Machine-learning estimates for known or invented materials:

When Ni1 Pt3 Sr4 in I4/mmm is calculated with ML-r²SCAN, the interband ε2 (2 eV) is 16.0.